Crystal; Symmetry; Method; R(633 nm) [%]
MoRhIr2; Ama2, #40; ML-r2SCAN; 62.6
ScV2Pt; P4mm, #99; ML-r2SCAN; 59.4
FeCo2NiC; P4/mmm, #123; ML-r2SCAN; 52.2
Zr3P2S; P-3m1, #164; ML-r2SCAN; 59.2
ScCu2Ga4; C2/m; ML-r2SCAN; 61.7
YCuC; Imma, #74; ML-r2SCAN; 45.3
Ca2LaSc; P4mm, #99; ML-r2SCAN; 66.1
Dy3Al2; P4_2/mnm, #136; ML-r2SCAN; 56.3